# Estimates from a network trained on simulations (not simulated directly)

compound  theory  remark  n-type SBH [eV]
1L MoSi2N4 on a TaC(100) electrode  ML-r2SCAN+rVV10 with HSE06 band edges  this method failed a lab check  0.0
monolayer HfS2 on Sn(101)  ML-r2SCAN+rVV10 with HSE06 band edges  this method failed a lab check  0.3
1L MoSe2 on a NbS2 electrode  ML-r2SCAN+rVV10 with HSE06 band edges  this method failed a lab check  1.8
monolayer BiOI on VTe2  ML-r2SCAN+rVV10 with HSE06 band edges  this method failed a lab check  0.0